Estimates for ideal, clean interfaces

film of YSF (0001) (P63/mmc) on CsO (011) (Immm); ML-predicted r2SCAN+rVV10; work of separation: 0.5 J/m^2
F-43m GaAs(110) on I41/amd SrCu2O2(100); ML-predicted r2SCAN+rVV10; work of separation: 0.7 J/m^2
Pm-3m TbZn(110) on I4/mcm Hf2Si(101); ML-predicted r2SCAN+rVV10; work of separation: 2.7 J/m^2
Fe (110) on diamond-type C (001); ML-predicted r2SCAN+rVV10 (remark: this method failed its lab check); work of separation: 3.7 J/m^2
film of NbO (100) (Pm-3m) on Au (100) (Fm-3m); ML-predicted r2SCAN+rVV10; work of separation: 3.3 J/m^2
film of BiOF (001) (P4/nmm) on GeS (100) (Pnma); ML-predicted r2SCAN+rVV10; work of separation: 0.3 J/m^2
film of ThSiO4 (110) (I41/amd) on Bi2MgO6 (100) (P42/mnm); ML-predicted r2SCAN+rVV10; work of separation: 2.1 J/m^2
Ce (111) on TiSi-terminated Ti5Si3 (10−11); ML-predicted r2SCAN+rVV10 (remark: this method has passed no lab check, and failed one on pairs that react); work of separation: 2.8 J/m^2
film of TaN (100) (Fm-3m) on W (111) (Im-3m); ML-predicted r2SCAN+rVV10; work of separation: 4.2 J/m^2
film of CuAlS2 (101) (I-42d) on MgCl2 (0001) (P-3m1); ML-predicted r2SCAN+rVV10; work of separation: 0.2 J/m^2
film of MoO2 (100) (P21/c) on TiO2 (110) (P42/mnm); ML-predicted r2SCAN+rVV10 (remark: this method failed a lab check: work of separation); work of separation: 1.1 J/m^2
P-3m1 CaMg2As2(10-11) on Pmn21 Cu2HgSiSe4(010); ML-predicted r2SCAN+rVV10; work of separation: 0.5 J/m^2
film of V (110) (Im-3m) on ZrIr3 (110) (Pm-3m); ML-predicted r2SCAN+rVV10; work of separation: 6.1 J/m^2
Na (110) on N-terminated Ti3AlN (001); ML-predicted r2SCAN+rVV10 (remark: this method has passed no lab check, and failed one on pairs that react); work of separation: 0.8 J/m^2
film of Cd (10-11) (P63/mmc) on CaCrO4 (101) (I41/amd); ML-predicted r2SCAN+rVV10 (remark: this method failed a lab check: work of separation); work of separation: 0.6 J/m^2
CuPd (110) on C54-type TiSi2 (111); ML-predicted r2SCAN+rVV10 (remark: this method has passed no lab check, and failed one on pairs that react); work of separation: 3.4 J/m^2
NiAl (110) on Mo2B (101); ML-predicted r2SCAN+rVV10 (remark: this method has passed no lab check, and failed one on pairs that react); work of separation: 3.7 J/m^2
film of MnPt (101) (P4/mmm) on Co2FeAl (100) (Fm-3m); ML-predicted r2SCAN+rVV10; work of separation: 3.9 J/m^2
film of Mg3NF3 (100) (Pm-3m) on LaP (100) (Fm-3m); ML-predicted r2SCAN+rVV10; work of separation: 1.2 J/m^2
film of B13C2 (0001) (R-3m) on Pd3B (010) (Pnma); ML-predicted r2SCAN+rVV10; work of separation: 3.5 J/m^2
film of Th (100) (Fm-3m) on RbBr (100) (Fm-3m); ML-predicted r2SCAN+rVV10 (remark: this method failed a lab check: work of separation); work of separation: 0.4 J/m^2
film of SiTe2 (0001) (P-3m1) on Mo5Si3 (110) (I4/mcm); ML-predicted r2SCAN+rVV10; work of separation: 2.7 J/m^2
film of Mo2GaC (0001) (P63/mmc) on Bi2Se3 (0001) (R-3m); ML-predicted r2SCAN+rVV10 (remark: this method failed a lab check: work of separation); work of separation: 2.6 J/m^2
film of ZrO2 (110) (Fm-3m) on Cu2GeS3 (010) (Cc); ML-predicted r2SCAN+rVV10; work of separation: 1.5 J/m^2
P42/mnm RuO2(100) on Cmcm Y3Ge4(001); ML-predicted r2SCAN+rVV10; work of separation: 3.1 J/m^2
film of Sb2Te (0001) (P-3m1) on Si3N4 (0001) (P63/m); ML-predicted r2SCAN+rVV10 (remark: this method failed a lab check: work of separation); work of separation: 1.3 J/m^2
RuAl (110) on Co-terminated CoSi (111); ML-predicted r2SCAN+rVV10 (remark: this method has passed no lab check, and failed one on pairs that react); work of separation: 3.8 J/m^2
film of CoB (110) (Pnma) on AgGaS2 (101) (I-42d); ML-predicted r2SCAN+rVV10 (remark: this method failed a lab check: work of separation); work of separation: 2.1 J/m^2
W (110) on ZrSi (111); ML-predicted r2SCAN+rVV10 (remark: this method has passed no lab check, and failed one on pairs that react); work of separation: 4.3 J/m^2
Pa-3 PdAs2(100) on P4/nmm CaHBr(001); ML-predicted r2SCAN+rVV10 (remark: this method failed a lab check: work of separation); work of separation: 0.2 J/m^2
R-3c Ni3C(01-12) on P63/mmc BaAgP(0001); ML-predicted r2SCAN+rVV10 (remark: this method failed a lab check: work of separation); work of separation: 1.1 J/m^2
film of HfW2 (111) (Fd-3m) on Na2Te (111) (Fm-3m); ML-predicted r2SCAN+rVV10 (remark: this method failed a lab check: work of separation); work of separation: 1.3 J/m^2